Estimates, from a fitted model

props['LaGa3B4O12']['ML-estimated static dielectric constant'] = '12.6'

props['PdRb₂O₂']['ML-estimated static dielectric constant'] = '12.9'

props['Ba₀.₇Sr₀.₃MnO₃ (space group No. 166)']['ML-estimated static dielectric constant'] = '31.9'

props['Li2EuTa2O7']['ML-estimated static dielectric constant'] = '42.1'